Estimates, from a fitted model

For each compound: ML-estimated band gap [eV]; ML-estimated modulus of rigidity [GPa]
SbAl0.38In0.62 (P6_3mc): 0.89 24.1
Pr2P2IO: 1.28 27.4
Cr0.98Sc0.02O3: 1.41 9.9
Al0.06In0.94SnCo3S2: 0.35 60
La3AsSe5Cl2: 2.15 23.1
Ba3Sn0.29Bi2.71Se8: 0.86 20.3
MgS2O6H1.4F0.6: 7.54 21.9
Li2Ga2O3Se (C2): 3.93 35.4
Sr3Sb2S7: 2.06 19.2
BFeO4Sr: 2.34 41.9
Sr2SnO3I2: 3.20 21.3
CdNiSi2O6: 4.64 67
Er12Al10Sr8O41: 6.02 100
Na2PbAs2S6: 1.94 11.7
K14P2N6S3: 1.83 11.6
Pb0.9Mn0.1Te0.5Se0.35S0.15: 0.46 21.5
RhI0.9Cl2.1: 1.57 12.6
PdCl1.5Br0.5: 1.84 7.6
CsYbZnO3: 3.69 35.2
Cs1.88Rb0.12InAgBr6: 2.38 10.4
KSiAs: 1.25 21.4
ZrK2GeBr10: 2.96 5.9
La0.82VTm0.18O4: 3.39 40.4
Ba2Mg(BiO2)6: 2.77 28.7
K6CuTe2O10: 2.46 24.9
CsAuGeSe4: 1.70 9.6
PdIn6Ni2O8 (Fm-3m): 1.52 54
ZnSrTeO: 2.62 24.9
Zn0.14Cu1.86O: 2.24 18.3
Mn3Ho2As4Se16: 1.22 16.7
Ge4K10Se17Zn4: 2.39 11.4
KRb7S4: 2.69 8.0